Values estimated by a neural network for materials that may not exist (not first-principles results)

| Formula | Symmetry | Functional | Remark | Result |
|---|---|---|---|---|
| NiTe$_{12}$W$_{9}$Se$_{7}$ | I4$_{1}$ | ML-r2SCAN + spin-orbit coupling | - | spin-splitting coefficient α$_{CB}$ 0.3135 eV Å |
| Pd$_{6}$Cu$_{2}$Zr | C2/m | ML-r2SCAN | - | ε$_{2}$^inter(3 eV) 13.8 |
| amorphous cobalt-yttrium-phosphorus (76 at.% Co, 13 at.% Y and 11 at.% P) | - | ML-r2SCAN | a learned potential made the glass | average atomic coordination 12.0 |
| CuMnGaO$_{3}$ | P3m1 | ML-r2SCAN+U | - | density-of-states mass m$_{d}$* for holes 9.5 m₀ |
| AgGaAl$_{4}$S$_{8}$ | P-42m | ML-r2SCAN | - | max. thickness-shear k² 1.4 % |
| LiCl(100) [Fm-3m] deposited on NdBO$_{3}$(101) [Pnma] | - | ML-r2SCAN+rVV10 with HSE06 band edges | 4f levels left out | conduction band lineup (LiCl measured from NdBO$_{3}$) 1.22 eV |
| amorphous Lu63Hf34Ga3 oxynitride with 50% N | - | ML-r2SCAN with HSE06's shift | a learned potential made the glass; this method failed a lab check | n(633 nm) 2.367 |
| Zr$_{2}$OSe$_{3}$ | C2/m | ML-r2SCAN | - | stiffness matrix element C$_{12}$ 23 GPa |